ML estimates for materials that may not exist.

When tetragonal TcSc3K3O8 (space group P-4) is calculated with ML-r2SCAN meta-GGA, the electron eff. mass (ab plane) is 5.2 m₀.

We ran ML-r2SCAN meta-GGA on tetragonal CuZn2F6 (space group I4/mmm) and found that its electron eff. mass (ab plane) is 5.4 m₀.

We ran ML-r2SCAN meta-GGA on Na2AcYF8 (space group I-4m2) and found that its electron eff. mass (ab plane) is 0.55 m₀.

We ran ML-r²SCAN+U on tetragonal Re3Tl4F12 (space group I4_1/amd) and found that its electron eff. mass (ab plane) is 4.1 m₀.

When trigonal V2Mg2BaO8 (space group P-3) is calculated with ML-r2SCAN meta-GGA, the electron eff. mass (ab plane) is 10.3 m₀.

When rhombohedral WPaLiSe2S3 (space group R-3) is calculated with ML-r²SCAN+rVV10, the electron eff. mass (ab plane) is 3.6 m₀.

When rhombohedral Na2GeSeO6 (space group R3) is calculated with ML-r2SCAN meta-GGA, the electron eff. mass (ab plane) is 0.47 m₀.

We ran ML-r²SCAN+rVV10 on tetragonal ReKO2F4 (space group P-42_1m) and found that its electron eff. mass (ab plane) is 25.8 m₀.

When rhombohedral Mo2Sr3O9 (space group R-3m) is calculated with ML-r2SCAN meta-GGA, the electron eff. mass (ab plane) is 1.89 m₀.

When trigonal Fe2CdI2F6 (space group P-3) is calculated with ML-r²SCAN+U+rVV10, the electron eff. mass (ab plane) is 17.1 m₀.

When rhombohedral GdKO2 (space group R-3m) is calculated with ML-r2SCAN meta-GGA, the electron eff. mass (ab plane) is 0.82 m₀.

When tetragonal Nb2BaO6 (space group P4_2/mnm) is calculated with ML-r2SCAN meta-GGA, the electron eff. mass (ab plane) is 1.43 m₀.

When trigonal GaCoAgF6 (space group P-31c) is calculated with ML-r²SCAN+U, the electron eff. mass (ab plane) is 0.52 m₀.

When rhombohedral Ca2Ge7O16 (space group R-3) is calculated with ML-r2SCAN meta-GGA, the electron eff. mass (ab plane) is 0.37 m₀.

When BaRu(BO3)2 (space group R-3) is calculated with ML-r2SCAN meta-GGA, the electron eff. mass (ab plane) is 4.5 m₀.

We ran ML-r2SCAN meta-GGA on trigonal WAlAcO6 (space group P312) and found that its electron eff. mass (ab plane) is 1.21 m₀.